Fe₆Co₃₅Cu₄ in Fmmm was studied in ML-DFT-r2SCAN, where its transport spin polarization equals 81 %.
La₂Zn₅Cu₂Ni₃ in Imm2 was studied in ML-DFT-r2SCAN, where its transport spin polarization equals 12 %.
Within ML-DFT-r2SCAN, NdCoPO in P4/nmm (remark: 4f moments left out) is found to have a transport spin polarization of 36 %.
Within ML-r2SCAN+rVV10, CeGdCd₂ in P4/mmm is found to have a transport spin polarization of -32 %.
AgCoGe in Ima2 was studied in ML-DFT-r2SCAN, where its transport spin polarization equals 32 %.
Within ML-DFT-r2SCAN, SrYZr₂Ni₈ in R3m is found to have a transport spin polarization of 1 %.
Sr₆Cr₂CoO₁₂ in C2/m was studied in ML-r2SCAN+U, where its transport spin polarization equals 100 %.
InIrPt in Imma was studied in ML-DFT-r2SCAN, where its transport spin polarization equals 10 %.
Yb₂Co₇ in Fmmm was studied in ML-DFT-r2SCAN, where its transport spin polarization equals 70 %.
Within ML-DFT-r2SCAN, NbCu₄Si₂ in P4₂/mnm is found to have a transport spin polarization of 2 %.
Within ML-DFT-r2SCAN, Ru₃La₂ in Pm is found to have a transport spin polarization of 6 %.
Within ML-DFT-r2SCAN, ScNi₃Au₂₀ in F4̄3m is found to have a transport spin polarization of 16 %.
Within ML-DFT-r2SCAN, Ta₂FeGe₆ in Immm is found to have a transport spin polarization of 7 %.
Within ML-DFT-r2SCAN, MgCo₃ in R3̄m is found to have a transport spin polarization of 69 %.
Within ML-DFT-r2SCAN, Sr₃NiPd in C2/m is found to have a transport spin polarization of 0 %.
Within ML-DFT-r2SCAN, La8Hf3TiCo36 in Immm is found to have a transport spin polarization of 52 %.
FeNi₄Pt₃Rh₄ in F4̄3m was studied in ML-DFT-r2SCAN, where its transport spin polarization equals 30 %.
Within ML-DFT-r2SCAN, CoNiHf₃ in P2₁/m is found to have a transport spin polarization of 4 %.
Within ML-DFT-r2SCAN, Co₂NiIr₇Au in P1̄ is found to have a transport spin polarization of 0 %.
Within ML-DFT-r2SCAN, Ca₂Ni₁₂As₇ in P6̄ is found to have a transport spin polarization of 18 %.
MnFe₄C₃ in Cmcm was studied in ML-DFT-r2SCAN, where its transport spin polarization equals 15 %.
NbV₅GaSiO in P6̄m2 was studied in ML-DFT-r2SCAN, where its transport spin polarization equals -6 %.
Within ML-DFT-r2SCAN, FeCsIrSi in F4̄3m is found to have a transport spin polarization of 19 %.
Within ML-DFT-r2SCAN, NbFe₂Rh₃ in P4/mmm is found to have a transport spin polarization of 14 %.
NaYMnAgSe₂O₂ in P4/nmm was studied in ML-r2SCAN+rVV10, where its transport spin polarization equals 100 %.
Within ML-DFT-r2SCAN, VCr₃NiSe₃S₂ in R3m is found to have a transport spin polarization of 86 %.
Within ML-DFT-r2SCAN, In₅NiCu₄ in P1 is found to have a transport spin polarization of 28 %.
ZrFe₄Te₃PtSe₃ in P1 was studied in ML-DFT-r2SCAN, where its transport spin polarization equals 11 %.
Within ML-DFT-r2SCAN, TaWMo in I4mm is found to have a transport spin polarization of -10 %.
CeTiAl in P-62m was studied in ML-DFT-r2SCAN, where its transport spin polarization equals -20 %.
Ca₃AgNi₁₄ in R3m was studied in ML-DFT-r2SCAN, where its transport spin polarization equals 36 %.
Within ML-DFT-r2SCAN, LiSc₁₆TaMnSn₁₈ in F4̄3m is found to have a transport spin polarization of -16 %.